{"formula": "InAlAs2 covered by a-Nb0.7Si0.3O2.35", "xc": "ML-r2SCAN with hybrid band edges", "remark": "a learned potential made the glass; this method failed a lab check", "electron barrier height [eV]": 0.49}
{"formula": "GaN covered by a-P0.6Ti0.4O1.5", "xc": "ML-r2SCAN with hybrid band edges", "remark": "a learned potential made the glass; this method failed a lab check", "electron barrier height [eV]": 2.06}
{"formula": "GaN covered by a-Tm0.7Zr0.3O1.65", "xc": "ML-r2SCAN with hybrid band edges", "remark": "a learned potential made the glass; this method failed a lab check; 4f levels left out", "electron barrier height [eV]": 1.53}
{"formula": "Ge covered by a-Nb0.9Hf0.1O2.45", "xc": "ML-r2SCAN with hybrid band edges", "remark": "a learned potential made the glass; this method failed a lab check", "electron barrier height [eV]": 1.10}
{"formula": "amorphous CaMgO2 on Si", "xc": "ML-r2SCAN with hybrid band edges", "remark": "a learned potential made the glass; this method failed a lab check", "electron barrier height [eV]": 1.31}
{"formula": "InP covered by a-Sc0.8Nb0.2O1.7", "xc": "ML-r2SCAN with hybrid band edges", "remark": "a learned potential made the glass; this method failed a lab check", "electron barrier height [eV]": 2.09}
{"formula": "amorphous Si0.7La0.3O1.85 on InP", "xc": "ML-r2SCAN with hybrid band edges", "remark": "a learned potential made the glass; this method failed a lab check", "electron barrier height [eV]": 3.75}
{"formula": "single-layer MoSe2 covered by a-B2Ti2O7", "xc": "ML-r2SCAN with hybrid band edges", "remark": "a learned potential made the glass; this method failed a lab check", "electron barrier height [eV]": 0.49}
{"formula": "amorphous Nb0.7Al0.3O2.2 on InSb", "xc": "ML-r2SCAN with hybrid band edges", "remark": "a learned potential made the glass; this method failed a lab check", "electron barrier height [eV]": 2.07}
{"formula": "amorphous Hf0.7Sc0.3O1.35N0.34 on Si", "xc": "ML-r2SCAN with hybrid band edges", "remark": "a learned potential made the glass; this method failed a lab check", "electron barrier height [eV]": 1.18}
{"formula": "amorphous Si0.7Pr0.3O1.85 on GaN", "xc": "ML-r2SCAN with hybrid band edges", "remark": "a learned potential made the glass; this method failed a lab check; 4f levels left out", "electron barrier height [eV]": 3.19}
{"formula": "amorphous SrO on SiGe3", "xc": "ML-r2SCAN with hybrid band edges", "remark": "a learned potential made the glass; this method failed a lab check", "electron barrier height [eV]": 1.33}
{"formula": "GaN covered by a-Hf0.6B0.4O1.8", "xc": "ML-r2SCAN with hybrid band edges", "remark": "a learned potential made the glass; this method failed a lab check", "electron barrier height [eV]": 2.59}
{"formula": "InAlAs2 covered by a-Sc0.7La0.3O1.5", "xc": "ML-r2SCAN with hybrid band edges", "remark": "a learned potential made the glass; this method failed a lab check", "electron barrier height [eV]": 1.87}
{"formula": "amorphous Hf2P2O9 on 4H-SiC", "xc": "ML-r2SCAN with hybrid band edges", "remark": "a learned potential made the glass; this method failed a lab check", "electron barrier height [eV]": 2.61}
{"formula": "single-layer WSe2 covered by a-Ta0.6B0.4O2.1", "xc": "ML-r2SCAN with hybrid band edges", "remark": "a learned potential made the glass; this method failed a lab check", "electron barrier height [eV]": 0.39}
{"formula": "amorphous Hf0.9Ca0.1O1.9 on GaN", "xc": "ML-r2SCAN with hybrid band edges", "remark": "a learned potential made the glass; this method failed a lab check", "electron barrier height [eV]": 1.93}
{"formula": "amorphous Y0.8Ta0.2O1.7 on 4H-SiC", "xc": "ML-r2SCAN with hybrid band edges", "remark": "a learned potential made the glass; this method failed a lab check", "electron barrier height [eV]": 0.15}
{"formula": "GaN covered by a-Sc0.9Lu0.1O1.45", "xc": "ML-r2SCAN with hybrid band edges", "remark": "a learned potential made the glass; this method failed a lab check", "electron barrier height [eV]": 1.64}
{"formula": "4H-SiC covered by a-Sm0.9Si0.1O0.94N0.4", "xc": "ML-r2SCAN with hybrid band edges", "remark": "a learned potential made the glass; this method failed a lab check; 4f levels left out", "electron barrier height [eV]": -0.12}
{"formula": "Si covered by a-Sc0.7La0.3O1.5", "xc": "ML-r2SCAN with hybrid band edges", "remark": "a learned potential made the glass; this method failed a lab check", "electron barrier height [eV]": 1.74}
{"formula": "single-layer MoS2 covered by a-La0.9Al0.1O1.5", "xc": "ML-r2SCAN with hybrid band edges", "remark": "a learned potential made the glass; this method failed a lab check", "electron barrier height [eV]": 3.77}
{"formula": "Si covered by a-SiSe2", "xc": "ML-r2SCAN with hybrid band edges", "remark": "a learned potential made the glass; this method failed a lab check", "electron barrier height [eV]": 1.55}
{"formula": "amorphous Sc0.7Y0.3O1.5 on InGaSb2", "xc": "ML-r2SCAN with hybrid band edges", "remark": "a learned potential made the glass; this method failed a lab check", "electron barrier height [eV]": 2.91}